Compound  Theory  Remark  Work of separation [J/m²]
PtAl(100)/Os3Al2Si4(010) [Cmcm]  ML-r2SCAN+rVV10  this method failed a lab check  2.92
BP(100)/V2AlC(0001)  ML-r2SCAN+rVV10  this method failed a lab check  4.89
SiC(111)B [F-43m]/Ba3V2O8(01-12)  ML-r2SCAN+rVV10  this method failed a lab check  1.60
BaSiN2(010)/CoSi2(110)  ML-r2SCAN+rVV10  this method failed a lab check  0.73
R-3c InF3(10-14) on Pnma GdGaO3(001)  ML-r2SCAN+rVV10  this method failed a lab check  2.19
SrTiO3(110)/As(0001), coincidence cell 2  ML-r2SCAN+rVV10  this method failed a lab check  0.37
YPd3(111)/rhombohedral Al2O3(0001), coincidence cell 3  ML-r2SCAN+rVV10  this method failed a lab check  1.89
I4mm BaSrTi2O6(100) [perovskite (110)] on P3121 Te(10-10)  ML-r2SCAN+rVV10  this method failed a lab check  0.36
K2PtS2(011)/AlGaN2(100) [wurtzite (11-20)]  ML-r2SCAN+rVV10  this method failed a lab check  0.68
I41/amd Sn(110) on F-43m GaAs(110)  ML-r2SCAN+rVV10  this method failed a lab check  0.89
KAuO2(011)/GaAs(111)B  ML-r2SCAN+rVV10  this method failed a lab check  0.90
Pm-3m NiAl(110) on Amm2 BaTiO3(100)  ML-r2SCAN+rVV10  this method failed a lab check  1.51